Estimated by a model fitted to DFT

CaTe(100) covered by YNi2(100) by ML-predicted r2SCAN+rVV10 (remark: this method failed a lab check: work of separation) => ideal work of separation (W_sep) 1.12 J/m²
R32 Ni3S2(10-11) on I4/mmm TiGa3(112) by ML-predicted r2SCAN+rVV10 => ideal work of separation (W_sep) 1.74 J/m²
Pd(001) on Mg-ended MgB2(0001) (aluminium diboride structure) by ML-predicted r2SCAN+rVV10 (remark: this method has passed no lab check, and failed one on pairs that react) => separation work 4.27 J/m²
Cu2CdSiTe4(001) covered by Cu2ZnSiTe4(001) by ML-predicted r2SCAN+rVV10 => ideal work of separation (W_sep) 0.58 J/m²